These calculated values have been blurred a little, so none is exact

crystal  space group  case  method  remark  result
zincblende gallium phosphide  F-43m  O(P)-Si(Ga) complex  approximate HSE06  O_P–Si_Ga(-2) has rearranged away from the named sites  (0/2-) CTL above the VBM 1.7 eV
4H-silicon carbide  P6_3mc  F(C)-Vac(Si) complex  approximate HSE06  v_Si can rearrange into a lower defect  binding energy (energy cost of separating the pair) for (F(C)–Vac(Si))^{-} formed from F(C)^{+} + Vac(Si)^{2-} 4.04 eV
HfZrO4 (HZO)  Pc  Mg(Hf)-Ti(Hf) complex, compositionally ordered alloy  approximate HSE06  -  binding energy (energy cost of separating the pair) for (Mg(Hf)–Ti(Hf))^{2-} formed from Mg(Hf)^{2-} + Ti(Hf)^{0} -0.07 eV
bixbyite scandia  -  F(O)-Vac(O) complex  approximate HSE06  -  (0/-) CTL above the VBM 5.59 eV
wurtzite gallium nitride  P6_3mc  In(Ga)-Sn(Ga) complex  approximate HSE06  -  binding energy (energy cost of separating the pair) for neutral defects 0.07 eV
wurtzite zinc oxide  -  S(O)-S(O) complex  approximate HSE06  -  binding energy (energy cost of separating the pair) for (S(O)–S(O))^{0} formed from S(O)^{0} + S(O)^{0} 0.15 eV
CuAu-I ordered InGaAs2  P-4m2  Zn on Ga's site next to Zn on Ga's site, an ordered alloy  approximate HSE06  -  binding energy (energy cost of separating the pair) for neutral defects 0.28 eV
o-hafnia  Pca2_1  Vac(Hf)-Vac(O) complex  approximate HSE06  the host may rearrange around v_Hf–v_O(+2); a lower state of v_Hf–v_O(+2) may be missing; v_Hf(0) can rearrange into a lower defect; the host may rearrange around v_Hf(0); v_Hf can rearrange into a lower defect  binding energy (energy cost of separating the pair) for (Vac(Hf)–Vac(O))^{2+} formed from Vac(Hf)^{0} + Vac(O)^{2+} 1.85 eV
beta-Si3N4  P63/m  Si on N's site next to a vacancy of N  approximate HSE06  -  binding energy (energy cost of separating the pair) for (Si(N)–Vac(N))^{3+} formed from Si(N)^{2+} + Vac(N)^{+} 0.18 eV
ordered zincblende SiGe  -  interstitial sodium (Na(i)) diffusion, 1+ charge state  approximate HSE06  -  migration barrier for 3D percolation 0.84 eV
diamond cubic Si  Fd-3m  Sn on Si's site next to interstitial Cl  approximate HSE06  Sn_Si–Cl_i(+1) is lower with its parts further apart  (+/0) CTL above the VBM 1.23 eV
alpha-aluminum oxide  -  Ga(Al)-Si(Al) complex  approximate HSE06  -  binding energy (energy cost of separating the pair) for EF at midgap 0.2 eV
bixbyite indium(III) oxide  Ia-3  C(O)-F(O) complex  approximate HSE06  -  (+/-) CTL above the VBM 1.9 eV
wurtzite aluminum nitride  -  C(N)-Ca(Al) complex  approximate HSE06  -  binding energy (energy cost of separating the pair) for (C(N)–Ca(Al))^{-} formed from C(N)^{0} + Ca(Al)^{-} 0.75 eV
α-quartz SiO2  P3221  B on Si's site next to a vacancy of O  approximate HSE06  -  binding energy (energy cost of separating the pair) for (B(Si)–Vac(O))^{0} formed from B(Si)^{0} + Vac(O)^{0} 3.47 eV
m-zirconium dioxide  -  Nb(Zr)-Si(Zr) complex  approximate HSE06  -  (0/-) CTL above the VBM 4.72 eV
MgO (magnesium oxide)  Fm-3m  N(O)-Vac(Mg) complex  approximate HSE06  N_O–v_Mg(+3) can rearrange into a lower defect; N_O–v_Mg can rearrange into a lower defect  binding energy (energy cost of separating the pair) for (N(O)–Vac(Mg))^{3+} formed from N(O)^{3+} + Vac(Mg)^{0} 5.08 eV
rutile germania  -  interstitial chlorine (Cl(i)) diffusion, 1- charge state  approximate r2SCAN  In r2SCAN a form with the displaced host atom further from the guest, or the host further rearranged, lies up to 0.3 eV below the lowest compact form  Em along [0 0 1] 0.56 eV
gallium antimonide-I  -  Ga(Sb)-Si(Sb) complex  approximate HSE06  Ga_Sb(-1) may not be converged  binding energy (energy cost of separating the pair) for (Ga(Sb)–Si(Sb))^{2-} formed from Ga(Sb)^{-} + Si(Sb)^{-} -0.46 eV
Y2O3  Ia-3  W migration by the interstitial mechanism, bixbyite, charge +2, unpaired electrons: 2  approximate r2SCAN  -  migration barrier for 3D percolation 2.2 eV
β-gallium(III) oxide  -  carbon–vacancy pair moving on the oxygen sublattice, neutral charge state  approximate r2SCAN  -  Em along [0 1 0] 2.73 eV
garnet YAG  -  interstitial bromine (Br(i)) diffusion, 1+ charge state  approximate r2SCAN  -  migration barrier for 3D percolation 0.97 eV
rhombohedral LAO  R-3c  Ca(La)-Vac(O) complex  approximate HSE06  -  binding energy (energy cost of separating the pair) for (Ca(La)–Vac(O))^{+} formed from Ca(La)^{-} + Vac(O)^{2+} -0.07 eV
orthorhombic yttrium fluoride  -  interstitial silver (Ag(i)) diffusion, 1+ charge state  approximate r2SCAN  -  Em along [0 1 0] 0.07 eV